formula, symmetry, theory, shear modulus [GPa]
CuNb5C4O2, P-3m1, ML-DFT-r2SCAN, 82
Zn2Hg5Mg2Se9, "P6_3/m, #176", ML-r²SCAN+rVV10, 15.1
Rh2TaNi, "I4/mmm, #139", ML-DFT-r2SCAN, 118
V4RhCr3Sr8O24, "P-1, #2", ML-DFT-r2SCAN, 107
CaBa4Si3, "I4/mcm, #140", ML-DFT-r2SCAN, 17.9
MoSeO6, Pc, ML-DFT-r2SCAN, 52
Al3Be3La2Ba2, "Ima2, #46", ML-DFT-r2SCAN, 19.0
MgGaBiSO3, I4mm, ML-DFT-r2SCAN, 54
ordered TaAl1.5Ga1.5Mo3N8, "P6_3/mmc, #194", ML-DFT-r2SCAN, 177
Er6Zr2TiS15, Pnma, ML-r²SCAN+rVV10, 47.4
ZnKB3P4, "P3m1, #156", ML-DFT-PBEsol, 55
Sb2SSe2, C2221, ML-DFT-r2SCAN, 10.1
V3B7O12NI, "P4/mmm, #123", ML-r²SCAN+U, 83
Ba3TiO3Cl4, "Pnma, #62", ML-DFT-r2SCAN, 18.6
CoAlBa2Sb2S8, "P2_1/m, #11", ML-r²SCAN+rVV10, 17.0
Ba10P2Se7, "P2_1/c, #14", ML-DFT-r2SCAN, 18.3